Learned estimates of DFT results for real and hypothetical materials (not first-principles results):

Compound & Space group & Case & Method & Remark & Result \\
\hline
Y$_2$NbRu$_2$ & Fdd2, no. 43 & - & ML-r²SCAN & - & R(650 nm) 57 % \\
SrTiN$_2$ & P4/nmm, no. 129 & H$_{i}$ defect, at the chemical potential limit most favorable to the defect & ML-r2SCAN with HSE06 band edges & further charges may be stable & defect formation energy ΔH$_D$,q (q = -1, E$_F$ = E$_V$) 3.4 eV \\
BaSrCdAsP & Cm, no. 8 & - & ML-r2SCAN and r2SCAN+rVV10 & - & ε$_{ionic}$ 8 \\
BeSnSbAs & R3m, no. 160 & - & ML-r2SCAN+rVV10 & - & isochoric specific heat capacity (298 K) 0.27 J g⁻¹ K⁻¹ \\